Estimates, from a fitted model

Columns: ML-estimated band gap [electron volts]; ML-estimated bulk modulus [GPa]
Tb3Zn6P7 | 0.84 76
Bi0.46Sb1.54Se2.75S0.25 | 1.00 33.9
MgMo6O13 | 0.97 190
N6H4S0.6Cu0.4I | 2.30 12.9
La4Ti(SO)4 | 1.40 88
Cd4Co0.005Sn0.06Ge0.94S6 | 2.49 45.2
Li4Mg2Sn3S9 | 2.55 39.9
GaAgTe1.9S0.1 | 1.32 42.6
AlSnCoO4 | 2.76 153
Li0.98Pt0.02MgAs | 1.39 46.5
trigonal Tl3Sb0.17Sc1.83Cl9 (P321, no. 150) | 3.76 18.6
Ca2PCl | 2.50 40.6
SrHf0.3Zr0.7O3 | 5.35 154
Ca0.8Mn0.2CO3 | 4.72 85
Tm2SiN2O2 | 4.19 168
La4InAsS9 | 2.26 55
monoclinic Sm4Ti(SO)4 (C2/m, no. 12) | 1.10 99
CuC0.99S0.99N0.98Cl0.02 | 3.85 39.6
Ba3In4SnSe8S3 | 2.29 32.2
Ni0.402Co0.268S2 | 0.92 58
CoZr0.04Ti0.96O3 | 2.19 182
TiPb(SeO4)2 | 3.34 48.0
O10Sc4SrW | 3.81 158
tetragonal MgCd2MnTe4 (I-4, no. 82) | 2.14 38.2